# ML estimates for materials that may not exist

[ML-DFT (r2SCAN)] Li₂ReO₃ in R3̄c, no. 167 (remark: without LO-TO splitting): top zone-centre optical mode = 754 cm^-1
[ML-DFT (r2SCAN)] PbUO4 in C2 (remark: without LO-TO splitting): top zone-centre optical mode = 722 cm^-1
[ML-r2SCAN+rVV10] K₂YAcTe₄ in P2/m, no. 10 (remark: without LO-TO splitting): top zone-centre optical mode = 159 cm^-1
[ML-HSEsol] Ba2SbBr in R-3m (remark: without LO-TO splitting): top zone-centre optical mode = 125 cm^-1
[ML-DFT (r2SCAN)] Mg15ZnSn16P32 in I-4 (remark: without LO-TO splitting): top zone-centre optical mode = 376 cm^-1
[ML-DFT (r2SCAN)] Au₂Hf₂O₅ in C2, no. 5 (remark: without LO-TO splitting): top zone-centre optical mode = 738 cm^-1
[ML-DFT (r2SCAN)] TlCoO₃ in Pbcm, no. 57 (remark: without LO-TO splitting): top zone-centre optical mode = 648 cm^-1
[ML-DFT (r2SCAN)] RbSb(SO₄)F₂ in Pna2₁, no. 33 (remark: without LO-TO splitting): top zone-centre optical mode = 1194 cm^-1
[ML-r2SCAN+U+rVV10] ordered RbMnBr₁.₅Cl₁.₅ in P6₃/mmc, no. 194 (remark: without LO-TO splitting): top zone-centre optical mode = 266 cm^-1
[ML-DFT (r2SCAN)] Ca₂NaBiS₄ in Fmm2, no. 42 (remark: without LO-TO splitting): top zone-centre optical mode = 270 cm^-1
[ML-r2SCAN+U] Mg₂MnTiO₅ in Ima2, no. 46 (remark: without LO-TO splitting): top zone-centre optical mode = 722 cm^-1
[ML-r2SCAN+U] CaBiInTiO₆ in R3, no. 146 (remark: without LO-TO splitting): top zone-centre optical mode = 711 cm^-1